Estimates only: a machine-learned model predicted what each named method would give, and no value below is a calculation or measurement. Some random noise has been added.

Surrogate HSE06 puts the neutral-pair binding energy (positive when the pair is more stable than its separate neutral parts) for interstitial Pd in the first coordination shell of Ba occupying one Si site in SiGe (F-43m) at 2.5 eV.
What does surrogate HSE06 give for the pair stabilization energy (energy saved by combining two neutral defects into a neutral complex) of a complex of Sc at an interstitial site and Te on the O sublattice at nearest-neighbour separation in bixbyite Sc2O3? about 0.24 eV.
We report the surrogate HSE06 defect binding energy (pair and separate parts all uncharged, positive means bound) for an interstitial W atom and As occupying one Si site on neighbouring sites in silicon as -0.06 eV.
Note on one O atom in an interstitial position at the Si(110) face beneath a layer of Ti3Pt5 (remark: an idealized interface): interface segregation energy with surrogate r2SCAN is -0.71 eV.
For the nearest-neighbour pair of the Al_i defect and a single C atom replacing Zn in zinc-blende ZnS, the binding energy (energy released when two neutral defects form a neutral pair) expected from surrogate HSE06 is 5.0 eV.
The surrogate r2SCAN+rVV10 value of the separation energy per unit area (after relaxation, impurity kept on the side that minimizes the energy) for ZrO2(-111) (baddeleyite structure) coated with Rh(111), with 13.5 atoms/nm² of B at the boundary (remark: this method failed a lab check: a work of adhesion's change between two substrates) is 1.9 J/m2.
In the surrogate r2SCAN description of a single Li interstitial in the interfacial region of La2Ni3/Si(110) (remark: an idealized interface), the segregation energy per atom (most stable interface position minus a position inside the semiconductor) is -0.94 eV.
For the capture energy (drop in energy on adding one neutral interstitial to the neutral cluster) for an extra Li atom between lattice sites bound to the vacancy-centred Se4V cluster in Ge (Fd-3m), the surrogate HSE06 value is 1.23 eV.
